a Pb2OClF(010)/AlGaAs2(100) [zincblende (110)] stack was studied in ML-r2SCAN+rVV10 with HSE06 band edges, where its valence band lineup (Pb2OClF measured from AlGaAs2) equals -2.3 eV.